a-Ge<sub>0.6</sub>Y<sub>0.4</sub>O<sub>1.8</sub>/single-layer MoS<sub>2</sub> insulator-semiconductor interface by ML-r2SCAN with hybrid band edges (remark: a learned potential made the glass; this method failed a lab check) => electron barrier from MoS<sub>2</sub> into Ge<sub>0.6</sub>Y<sub>0.4</sub>O<sub>1.8</sub> 1.51 eV
a-GeO<sub>1.71</sub>N<sub>0.19</sub>/4H-SiC insulator-semiconductor interface by ML-r2SCAN with hybrid band edges (remark: a learned potential made the glass; this method failed a lab check) => electron barrier from 4H-SiC into Ge<sub>1</sub>O<sub>1.71</sub>N<sub>0.19</sub> -0.15 eV
amorphous Ta0.8Si0.2O2.4 on 4H-SiC by ML-r2SCAN with hybrid band edges (remark: a learned potential made the glass; this method failed a lab check) => electron barrier from 4H-SiC into Ta<sub>0.8</sub>Si<sub>0.2</sub>O<sub>2.4</sub> 0.51 eV
amorphous Ge0.8Zr0.2O1.2 on monolayer MoS2 by ML-r2SCAN with hybrid band edges (remark: a learned potential made the glass; this method failed a lab check) => electron barrier from MoS<sub>2</sub> into Ge<sub>0.8</sub>Zr<sub>0.2</sub>O<sub>1.2</sub> 1.49 eV
a-Sr<sub>0.7</sub>Zr<sub>0.3</sub>O<sub>1.3</sub>/4H-SiC insulator-semiconductor interface by ML-r2SCAN with hybrid band edges (remark: a learned potential made the glass; this method failed a lab check) => electron barrier from 4H-SiC into Sr<sub>0.7</sub>Zr<sub>0.3</sub>O<sub>1.3</sub> -0.22 eV
a-Zr<sub>0.6</sub>Al<sub>0.4</sub>O<sub>0.72</sub>N<sub>0.72</sub>/4H-SiC insulator-semiconductor interface by ML-r2SCAN with hybrid band edges (remark: a learned potential made the glass; this method failed a lab check) => electron barrier from 4H-SiC into Zr<sub>0.6</sub>Al<sub>0.4</sub>O<sub>0.72</sub>N<sub>0.72</sub> -0.21 eV
a-Lu<sub>0.7</sub>Ba<sub>0.3</sub>O<sub>1.16</sub>P<sub>0.13</sub>/single-layer MoTe<sub>2</sub> insulator-semiconductor interface by ML-r2SCAN with hybrid band edges (remark: a learned potential made the glass; this method failed a lab check) => electron barrier from MoTe<sub>2</sub> into Lu<sub>0.7</sub>Ba<sub>0.3</sub>O<sub>1.16</sub>P<sub>0.13</sub> 2.61 eV
a-Tb<sub>2</sub>Zn<sub>2</sub>O<sub>5</sub>/4H-SiC insulator-semiconductor interface by ML-r2SCAN with hybrid band edges (remark: a learned potential made the glass; this method failed a lab check; 4f levels left out) => electron barrier from 4H-SiC into Tb<sub>2</sub>Zn<sub>2</sub>O<sub>5</sub> -0.93 eV
a-Hf<sub>0.8</sub>Si<sub>0.2</sub>O<sub>1.45</sub>N<sub>0.36</sub>/GaN insulator-semiconductor interface by ML-r2SCAN with hybrid band edges (remark: a learned potential made the glass; this method failed a lab check) => electron barrier from GaN into Hf<sub>0.8</sub>Si<sub>0.2</sub>O<sub>1.45</sub>N<sub>0.36</sub> 1.74 eV
amorphous Zn0.9Hf0.1O1.1 on GaN by ML-r2SCAN with hybrid band edges (remark: a learned potential made the glass; this method failed a lab check) => electron barrier from GaN into Zn<sub>0.9</sub>Hf<sub>0.1</sub>O<sub>1.1</sub> -0.42 eV
a-Y<sub>0.9</sub>Nb<sub>0.1</sub>O<sub>1.6</sub>/InGaP<sub>2</sub> insulator-semiconductor interface by ML-r2SCAN with hybrid band edges (remark: a learned potential made the glass; this method failed a lab check) => electron barrier from InGaP<sub>2</sub> into Y<sub>0.9</sub>Nb<sub>0.1</sub>O<sub>1.6</sub> 1.60 eV
amorphous Si0.8La0.2O1.9 on GaN by ML-r2SCAN with hybrid band edges (remark: a learned potential made the glass; this method failed a lab check) => electron barrier from GaN into Si<sub>0.8</sub>La<sub>0.2</sub>O<sub>1.9</sub> 3.59 eV